Throughout this document, values are a machine-learned model's estimates of what the named functional would produce, not calculations or measurements. Some random noise has been added.

The relaxed separation work (lower of the values for leaving the impurity on the film or on the substrate) that ML-estimated r2SCAN+rVV10 assigns to anti-CdI2-type Ta2C(01-12) coated with Os(0001), with 12.1 atoms/nm² of Cl at the boundary (remark: this method has passed no lab check, and failed one on pairs that react) is 0.8 J/m2.
The ML-estimated r2SCAN prediction for the separation energy per unit area (after relaxation, impurity kept on the side that minimizes the energy) of an interface holding 2.9e14 atoms/cm² of N between In(101) and Al-ended aluminium diboride-type AlB2(0001) (remark: not checked against measurements) is 0.6 J/m2.
If you need the film-substrate work of separation (including relaxation, with the impurity remaining on the surface where it is more stable) for an overlayer of Ag(111) on Mo-ended CuAl2-type Mo2B(001) with Ti at an areal density of 14.2 nm^-2 at the buried interface (remark: this method has passed no lab check, and failed one on pairs that react), ML-estimated r2SCAN+rVV10 gives 3.4 J/m².
If ML-estimated r2SCAN+rVV10 is used for the Ru(0001)/rock salt-type ZrC(110) interface after the addition of 4.8e14 C atoms per square centimetre (remark: this method has passed no lab check, and failed one on pairs that react), the resulting work of separation (relaxed, with the impurity staying on whichever surface gives the lower energy) is about 4.1 J/m2.
Modelling In(101) on TaN-ended ε-Fe2N-type Ta2N(-12-11) with B at 1/3 monolayer coverage between them (remark: not checked against measurements) with ML-estimated r2SCAN, one finds that the relaxed adhesion energy (work per area to split the interface, minimized over which surface keeps the impurity) is about 1.87 J/m2.
Next is Cr(110) on rock salt-type TaN(001) with 0.20 ML of C between them (remark: this method has passed no lab check, and failed one on pairs that react), where ML-estimated r2SCAN+rVV10 puts the separation energy per unit area (after relaxation, impurity kept on the side that minimizes the energy) at 3.31 J/m2.
For the Ba(110)/Zr-ended ZrB2(0001) (aluminium diboride structure) interface after the addition of 1.33 ML of O (remark: this method has passed no lab check, and failed one on pairs that react), the work of separation after relaxation expected from ML-estimated r2SCAN+rVV10 is 1.57 J/m2.
The entry for a film of Bi(0001) on OsB2(110) (ruthenium diboride structure) with 2.43 ML of S at the interface (remark: this method has passed no lab check, and failed one on pairs that react) records the ML-estimated r2SCAN+rVV10 relaxed separation energy per unit area as 0.3 J/m2.
Our ML-estimated r2SCAN estimate of the interfacial work of separation for NiAl(110) in contact with FeSi-type CoSi(001) across an interface containing a sheet density of 1.1e15 S atoms per cm² (remark: not checked against measurements) is 0.90 J/m².
For the interface between Tl(0001) and MgF2(101) (rutile structure) containing 6.9e14 Ti atoms per square centimetre (remark: this method failed a lab check: a work of adhesion's change between two substrates), the relaxed work of separation (impurity left on the energetically preferred surface) at the ML-estimated r2SCAN+rVV10 level of theory is 0.7 J/m2.
As for Tl(0001) on CoSi(001) (FeSi structure) with B at a coverage of 0.44 ML where the two meet (remark: not checked against measurements), the relaxed work of adhesion with ML-estimated r2SCAN comes out at about 1.0 J/m².
Based on ML-estimated r2SCAN, the relaxed work of separation for In(101) on TaN-ended ε-Fe2N-type Ta2N(11-21) with 5.9e14 atoms/cm² of N where the two meet (remark: not checked against measurements) is estimated at about 0.4 J/m2.
Next is Os(0001) bonded to PtCoO2(01-12) (delafossite structure) with 0.33 ML of F in between (remark: not checked against measurements), where ML-estimated r2SCAN puts the film-substrate work of separation (including relaxation, with the impurity remaining on the surface where it is more stable) at about 1.01 J/m2.
The relaxed work of adhesion that ML-estimated r2SCAN+rVV10 assigns to Co(0001) on Si2N2O(110) (sinoite structure) with 1.1e15 F atoms per square centimetre trapped beneath the film (remark: this method failed its lab check) is 1.3 J/m2.
Density functional theory with ML-estimated r2SCAN puts the separation energy per unit area (after relaxation, impurity kept on the side that minimizes the energy) for Nb(110)/Ta2C(01-11) (anti-CdI2 structure) with Mn at a coverage of 1 ML between film and substrate (remark: not checked against measurements) at 4.9 J/m2.
ML-estimated r2SCAN | a film of Bi(0001) on rutile-type SiO2(110) with 13.5 atoms of F per square nanometre at the interface (remark: not checked against measurements) | work of separation (relaxed separated slabs minus the joined interface, per unit area, with the impurity on its preferred side) | 1.11 J/m²
Result for CuPd(110) on In2O3(110) (bixbyite structure) with 9.6 B atoms per square nanometre trapped beneath the film (remark: this method failed a lab check: a work of adhesion's change between two substrates), ML-estimated r2SCAN+rVV10 level, relaxed adhesion energy (work per area to split the interface, minimized over which surface keeps the impurity): 2.1 J/m².
